A fitted model's guesses (not calculations)

| Compound | Space group | Case | Method | Remark | Result |
|---|---|---|---|---|---|
| orthorhombic Ca2SnP | Cmcm | - | ML-r2SCAN+rVV10 | - | estimated Eg 0.00 eV |
| cubic Nb3Zn | Pm-3n | Nb–Zn exchange defect, charge: 0 | ML-r2SCAN | - | defect formation energy E_form of a closely spaced antisite pair 0.48 eV |
| (102) tetragonal InBi2Te surface | P4/mmm | - | ML-r2SCAN+rVV10 | - | surface energy 0.38 J/m^2 |
| monoclinic In6Mg2Rh | C2/m | - | ML-r2SCAN | - | plasma energy 5.47 eV |
| Cs3YTe3 | C2/m | - | ML-r2SCAN | - | ion-clamped dielectric constant 3.76 |
| glassy Si0.53Ti0.4Y0.07O1.108N0.571 | - | - | ML-HSE06 | a learned potential made the glass | estimated band gap (tail states included) 3.06 eV |
| tetragonal K3Sb8Rh7Au3 | P4/mmm | neutral Sb vacancy (V(Sb)), in the antimony-rich limit | ML-r2SCAN+rVV10 | - | E_f 2.31 eV |
| monoclinic Ta4Nb2Tc3Se21 | C2/m | - | ML-r2SCAN+rVV10 | - | plasma energy 1.22 eV |
| film of fcc Ag(111) on orthorhombic Ca2SnO4(010) | - | - | ML-r2SCAN+rVV10 with HSE06 band edges | this method failed a lab check | n-SBH 1.48 eV |
| glassy 66.7SiO2·18.7La2O3·14.7Al2O3 | - | - | ML-r2SCAN | a learned potential made the glass | estimated band gap (tail states included) 4.44 eV |
| (001) tetragonal LiTiO2 surface | I41/amd | - | ML-r2SCAN+rVV10 | - | work function 2.07 eV |
| interface between Ni3Au and Al2O3 | - | - | ML-r2SCAN | a learned potential made the glass; this method failed a lab check | WF_eff 4.59 eV |